Properties predicted by machine learning for materials that may not exist (not simulated directly).

When amorphous Ge51Te49 is calculated with ML-r2SCAN+rVV10 (remark: a learned potential made the glass), the density ρ is 5.50 g/cm3.

We ran ML-DFT-r2SCAN on BaCaLa2 (space group P4mm) and found that its predicted band gap is 0.00 eV.

We ran ML-DFT-HSE06 on tetragonal CdSe3Y4 (space group I4/mmm) and found that its predicted band gap is 0.00 eV.

We ran ML-DFT-r2SCAN on orthorhombic Ca9Ge2LaSn2 (space group Pmmn) and found that its predicted band gap is 0.00 eV.

When tetragonal Pd9Sb2Zn (space group P4/mmm) is calculated with ML-DFT-r2SCAN, the plasma energy ħω_p is 2.41 eV.

When rhombohedral Cu3HfLa4 (space group R-3m) is calculated with ML-DFT-r2SCAN, the bulk modulus is 51.4 GPa.

When a (010)-oriented surface of monoclinic Be2K3NaSe8Ti2 (space group Pc) is calculated with ML-DFT-r2SCAN, the VBM depth below vacuum is 5.02 eV.

When a (001)-oriented surface of tetragonal F3S3Sc2Tl (space group P4/nmm) (from the bulk band edges) is calculated with ML-DFT-HSE06, the VBM depth below vacuum is 5.96 eV.

We ran ML-r2SCAN+rVV10 on triclinic C10H6P6O3 (space group P-1) and found that its predicted band gap is 3.07 eV.

When a neutral vacant H site in monoclinic C6H8CoO4 (space group C2/c) (under hydrogen-rich conditions) is calculated with ML-DFT-r2SCAN, the defect formation energy is 1.86 eV.

We ran ML-DFT-HSE06 on monoclinic C2N4O2S3 (space group P21/m) and found that its predicted band gap is 2.58 eV.

When La replacing Eu in monoclinic BrEuO3Ti (space group C2/m) (at the chemical potential limit most favorable to the defect) is calculated with ML-r2SCAN with HSE06 band edges (remark: further charges may be stable), the formation energy (E_F = E_g/2) is 0.59 eV.

We ran ML-r2SCAN+rVV10 on monoclinic C10H12N6S2 (space group P21/c) and found that its hole effective mass m_p* is 5.7 m_e.

When the TiIr3/SiGe(110) metal-semiconductor junction is calculated with ML-DFT-r2SCAN, the interface energy E_int is 0.13 J/m2.

When amorphous La55Si45 oxide is calculated with ML-DFT-HSE06 (remark: a learned potential made the glass), the predicted band gap including tail states is 5.63 eV.

We ran ML-r2SCAN+rVV10 on triclinic CaSSnTe (space group P1) (remark: without LO-TO splitting) and found that its top zone-centre optical mode is 256 cm⁻¹.

When the In0.75Al0.25As0.125P0.875/magnesium sulfide interface, strained to InP (001) is calculated with ML-HSE06 + spin-orbit coupling (remark: this method failed a lab check), the band offset CBM(MgS) − CBM(In0.75Al0.25As0.125P0.875) is 0.64 eV.

When Sc on V's site in TaVO5 (space group P21/c) (in the growth that favours it most) is calculated with ML-r2SCAN with HSE06 band edges (remark: further charges may be stable), the formation energy (E_F = E_g/2) is 3.05 eV.

When orthorhombic CrSb7Sn28Te26Ti (space group Immm) is calculated with ML-r2SCAN+rVV10, the shear modulus G is 27.7 GPa.

We ran ML-r2SCAN+rVV10 on trigonal Ge7Hf2Se55V8W7 (space group P3m1) and found that its E_form is -0.60 eV atom⁻¹.

We ran ML-r2SCANh on monoclinic Hf7O32SnZn16 (space group C2/m) and found that its E_form is -2.43 eV atom⁻¹.

When the (Pd_Ag + Ag_Pd) defect complex in rhombohedral Ag5Pd8Y6 (space group R3m) (charge: 0) is calculated with ML-DFT-r2SCAN, the energy required to interchange two atoms on nearby lattice sites is 0.10 eV.

We ran ML-r2SCAN+rVV10 on monoclinic Ba2Br15Cd3Rb5 (space group Pm) (remark: without LO-TO splitting) and found that its top zone-centre optical mode is 198 cm⁻¹.

When triclinic Mg4O9Sb2 (space group P-1) is calculated with ML-DFT-r2SCAN, the predicted band gap is 3.30 eV.